Hf9NiTe6Rh2 [C2] was studied in ML-r2SCAN+rVV10, where its volume equals 22.5 Å³/atom.
Within ML-r2SCAN+rVV10 shifted to the HSE06 gap, K2PbTe2 [P21/c, no. 14] is found to have a birefringence at 589 nm of 0.54.
CsH4LiMg [P63, no. 173] was studied in ML-DFT (r2SCAN), where its cohesive energy equals 2.23 eV/atom.
Cu3Ni4Si [I4/mmm, no. 139] was studied in ML-DFT (r2SCAN), where its states at Fermi level with spin-orbit coupling equals 0.457 per eV per atom.
Within ML-r2SCAN+rVV10 and r2SCAN, F2NbO2 [P-1, no. 2] is found to have a mean longitudinal polar phonon of 69.7 meV.
BiRb4S8Y3 [R-3m, no. 166] was studied in ML-r2SCAN+rVV10 shifted to the HSE06 gap, where its onset of direct absorption at 10 per μm equals 3.78 eV.
Mg8PoTe9Zn2 [Pm, no. 6] was studied in ML-r2SCAN+rVV10, where its Young's modulus equals 39.2 GPa.
Within ML-DFT (r2SCAN), SbSi2V15 [R3m, no. 160] is found to have a resistivity times mean free path along best axis of 17.2 ×10⁻¹⁶ Ω m².
MnY12Zn3 [Im-3m, no. 229] was studied in ML-DFT (r2SCAN), where its cohesive energy equals 3.59 eV/atom.
An As vacancy in As2CdSr2 [Cmc21, no. 36] (at the defect's most favorable μ limit) was studied in ML-r2SCAN+rVV10 with HSE06 band edges (remark: further charges may be stable), where its formation energy with Fermi level at valence band top (charge -1) equals 2.88 eV.
Within ML-hybrid DFT (HSE06), Cr2CuO14P4 [P1, no. 1] is found to have an electronic polarisability of 24.3 Å³ per formula unit.
Within ML-r2SCAN+U, FrCs7Rb4V4F24 [P21/m] is found to have a distance to the next valence band of its spin of 0.000 eV.